| Crystal | Theory | Remark | Tensile modulus [GPa] |
|---|---|---|---|
| a-Hf₀.₅₃P₀.₂Zn₀.₁₅Al₀.₁₂O₁.₈₉ | ML-r²SCAN+rVV10 | a learned potential made the glass | 113 |